# Learned estimates of DFT results for real and hypothetical materials

We ran ML-DFT (r2SCAN) on Y and Sc on each other's sites in YScAl2O6 (P-3m1) (charge: 0) and found that its ΔE for site exchange of a nearby atom pair is 0.76 eV. When amorphous Hf64Zr20Ti16 oxide is calculated with ML-r2SCAN with HSE06's shift (remark: a learned potential made the glass; this method failed a lab check), the estimated Tauc band gap is 4.38 eV. When CsSrSbS4 (#11) is calculated with ML-hybrid DFT (HSE06), the estimated Eg is 3.03 eV. When S on As's site in ZnHgGeAs2P2 (P21/c) is calculated with ML-r2SCAN+rVV10 with HSE06 band edges (remark: further charges may be stable), the E(+/0) - E_VBM is 1.00 eV.